Machine-learning estimates, not calculations

At the ML-predicted r2SCAN+rVV10 level, hexagonal Ho(0001) on top of hexagonal InN(0001)A (remark: this method failed a lab check: work of separation) shows an interfacial work of separation of 3.64 J m⁻².

At the ML-predicted r2SCAN+rVV10 level, cubic TaC(100) on top of cubic Mg₂Si(111) (remark: this method failed a lab check: work of separation) shows an interfacial work of separation of 1.04 J m⁻².

According to ML-predicted r2SCAN+rVV10, Pm-3m SrHg(100) on P4mm BaTiO3(100) (remark: this method failed a lab check: work of separation) has an interfacial work of separation of 2.8 J m⁻².

According to ML-predicted r2SCAN+rVV10, cubic LaNi₂(110) on top of C49 ZrSi₂(001) has an interfacial work of separation of 3.08 J m⁻².

At the ML-predicted r2SCAN+rVV10 level, tetragonal MoSi₂(001) on top of tetragonal Ta₂Si(211) shows an interfacial work of separation of 3.71 J m⁻².

At the ML-predicted r2SCAN+rVV10 level, tetragonal Ba₂Nb₅O₉(001) on top of trigonal ZrTe₂(0001) shows an interfacial work of separation of 1.12 J m⁻².

According to ML-predicted r2SCAN+rVV10, Y(0001)/YSi(111) (remark: this method has passed no lab check, and failed one on pairs that react) has an interfacial work of separation of 2.09 J m⁻².

According to ML-predicted r2SCAN+rVV10, Cmcm BaPd(010) on F-43m TiCoSb(110) (remark: this method failed a lab check: work of separation) has an interfacial work of separation of 1.26 J m⁻².

At the ML-predicted r2SCAN+rVV10 level, Fm-3m Ag(111) on Fm-3m NaBr(100) (remark: this method failed a lab check: work of separation) shows an interfacial work of separation of 0.39 J m⁻².

At the ML-predicted r2SCAN+rVV10 level, tetragonal Mn₂Au(001) on top of trigonal Li₂ZrF₆(101̄0) (remark: this method failed a lab check: work of separation) shows an interfacial work of separation of 0.63 J m⁻².

At the ML-predicted r2SCAN+rVV10 level, body-centered cubic Mo(100) on top of rutile-type RuO₂(101) shows an interfacial work of separation of 4.22 J m⁻².

At the ML-predicted r2SCAN+rVV10 level, body-centered cubic Na(110) on top of B2 PrHg(110) shows an interfacial work of separation of 0.86 J m⁻².

At the ML-predicted r2SCAN+rVV10 level, chalcopyrite CuInTe₂(001) on top of rhombohedral LaCuO₂(011̄2) shows an interfacial work of separation of 0.47 J m⁻².

According to ML-predicted r2SCAN+rVV10, FeB-type ZrGe(001) on top of cubic La₂Hf₂O₇(110) (remark: this method failed a lab check: work of separation) has an interfacial work of separation of 1.17 J m⁻².

At the ML-predicted r2SCAN+rVV10 level, cubic Sr₃SnO(100) on top of orthorhombic FeSe₂(010) (remark: this method failed a lab check: work of separation) shows an interfacial work of separation of 1.8 J m⁻².

According to ML-predicted r2SCAN+rVV10, I-42d CuInSe2(110) on Pnma SrSnO3(001) has an interfacial work of separation of 1.15 J m⁻².